Formula  Space group  Case  Functional  Remark  Result
a-Ge0.96La0.04O1.98  -  -  ML-DFT-HSE06  a learned potential made the glass  predicted bandgap energy with band tails included 4.79 eV
triclinic Tl2GeSe3  #2  -  ML-r2SCAN+rVV10  without LO-TO splitting  highest Γ-point phonon frequency 305 cm^-1
Ta3AlC2(0001)/SrCaSn(100)  -  -  ML-r2SCAN+rVV10 with HSE06 band edges  this method failed a lab check  electron Schottky barrier 0.13 eV
Sr6Mn11Al2O26  P-3m1  -  ML-r2SCAN+U  -  hole mass 5.3 m_e
triclinic PbPd12Si11O46(O2)  #1  -  ML-DFT-HSE06  -  predicted energy band gap 2.57 eV
interface between crystalline ScTiN2 and a-Al2O3  -  -  ML-DFT-r2SCAN  a learned potential made the glass; this method failed a lab check  gate electrode EWF 3.41 eV
trigonal Pt7Au2(10-11) surface  #162  -  ML-r2SCAN+rVV10  -  vacuum work function 5.47 eV
interface between crystalline Mo3ZrN4 and a-Al2O3  -  -  ML-DFT-r2SCAN  a learned potential made the glass  unrelaxed work of separation 1.65 J/m2
tetragonal Sc2RhSi2(110) surface  #127  -  ML-RPBE  -  oxygen adsorption energy calculated with the RPBE functional -2.21 eV
cubic Mg3Au  #221  paired Au-on-Mg and Mg-on-Au antisites, charge: 0  ML-DFT-r2SCAN  -  energy required to interchange two atoms on nearby lattice sites 1.05 eV
rhombohedral IrNi3Ga4  #166  -  ML-DFT-r2SCAN  -  shear modulus μ 45.1 GPa
orthorhombic CdZn4Se4S  #44  Dy substituting for Cd  ML-r2SCAN with HSE06 band edges  further charges may be stable; 4f levels left out  charge-state transition level (+/0) referenced to the VBM 2.27 eV
Cu(001) bonded to fluorite-structured CeO2(110)  -  -  ML-r2SCAN+rVV10  this method failed a lab check  reversible work per unit area to separate the interface into two free surfaces 1.40 J/m2
β-Al1.25In0.25Ga0.5O3/β-AlIn0.25Ga0.75O3 on a (001) β-Al0.75Ga1.25O3 substrate  -  -  an ML model of a dielectric-dependent hybrid + spin-orbit coupling  this method failed a lab check  VBM of the first layer relative to the second layer -0.08 eV
triclinic BaMgTa9Nb3S20  #2  S on the Ba site  ML-r2SCAN with HSE06 band edges  further charges may be stable  charge-state transition level (+/0) referenced to the VBM 0.14 eV
orthorhombic InVMoF6  #46  -  ML-DFT-HSE06  -  predicted energy band gap 2.40 eV
In  I4/mmm  dilute Cr solute  ML-DFT-r2SCAN  -  solution energy relative to the elemental solute 0.83 eV
Al7TlSe12  P-1  (110) surface  ML-DFT-r2SCAN  -  ionization potential (IP) 5.94 eV
hexagonal Zr6TeBi2  #189  -  ML-DFT-r2SCAN  -  predicted energy band gap 0.00 eV
Si0.375Ge0.625/Si0.65625Ge0.25Sn0.09375 on a (001) GaAs substrate  -  -  ML-HSE06 + spin-orbit coupling  this method failed a lab check  CBM of the second layer relative to the first layer -0.13 eV
orthorhombic Sr2YNi2  #65  -  ML-DFT-r2SCAN  -  ωp 3.08 eV
CaAgAs  Pnma  (001) surface  ML-DFT-r2SCAN  -  ionization potential (IP) 3.21 eV
single-layer SnSe2/CoSi2(110)  -  -  ML-r2SCAN+rVV10  -  unrelaxed work of separation W_sep 3.51 J/m2
BaSiTe3  P-1  interstitial Ba  ML-DD-RSH-CAM  further charges may be stable  charge-state transition level (+/0) referenced to the VBM 1.41 eV